Predictions of a model fitted to DFT for materials that may not exist (not first-principles results):

| formula | symmetry | case | method | offset of occupied surface levels above the VB edge [eV] |
|---|---|---|---|---|
| InO12Sc7 | P4_2nm | (100) slab | ML-r2SCAN | 0.452 |
| CaO6PdSe | P-31c | (11-20) slab | ML-r2SCAN | 0.82 |
| Ag5GeO4 | P2_1/c | (101) slab | ML-r2SCAN+U | 0.200 |
| O7Sr2V2 | P-1 | (001) slab | ML-r2SCAN | 0.337 |
| BaGeO3 | P2_1/c | (100) slab | ML-r2SCAN+rVV10 | 0.338 |
| CaO3Ti | P-1 | (010) slab | ML-r2SCAN+U | 0.376 |
| S4SrTb2 | Pnma | (100) slab | ML-r2SCAN+rVV10 | 0.166 |
| ZnGe2O5 | P-1 | (010) surface | ML-r2SCAN | 0.323 |